Machine-learning estimates, not calculations

* Fm-3m Co2FeAl(110) on Pm-3m CoGa(110): estimated r2SCAN+rVV10 work of interfacial separation 4.69 J m-2
* rhombohedral SmSI(0001) on orthorhombic Sc2Se3(001): estimated r2SCAN+rVV10 work of interfacial separation 0.26 J m-2
* Sr(111) on B-ended ReB2(0001) (rhenium diboride structure): estimated r2SCAN+rVV10 (remark: this method has passed no lab check, and failed one on pairs that react) work of separation (WoS) 2.35 J m-2
* B2 ThTe(100) on face-centered cubic Al(100): estimated r2SCAN+rVV10 work of interfacial separation 3.14 J m-2
* Pm-3m CoAl(110) on I4mm Pb2ZrTiO6(110) [perovskite (100)]: estimated r2SCAN+rVV10 (remark: this method failed a lab check: work of separation) work of interfacial separation 1.71 J m-2
* cubic NbO(100) on cubic RuAl(110): estimated r2SCAN+rVV10 work of interfacial separation 4.53 J m-2
* tetragonal ZrS(001) on hexagonal LaGa2(0001): estimated r2SCAN+rVV10 work of interfacial separation 1.56 J m-2
* tetragonal NbP(001) on cubic V3Si(100): estimated r2SCAN+rVV10 work of interfacial separation 5.24 J m-2
* cubic BaSnO3(100) on cubic C(111): estimated r2SCAN+rVV10 work of interfacial separation 3.15 J m-2
* orthorhombic ZrPtGe(001) on tetragonal MnPd(001): estimated r2SCAN+rVV10 work of interfacial separation 3.83 J m-2
* tetragonal TaAs(101) on orthorhombic ScSi(001): estimated r2SCAN+rVV10 work of interfacial separation 2.18 J m-2
* Cd(0001) bonded to LaInO3(100) (orthorhombic perovskite structure): estimated r2SCAN+rVV10 (remark: this method failed a lab check: a work of adhesion's change between two substrates) work of separation (WoS) 0.75 J m-2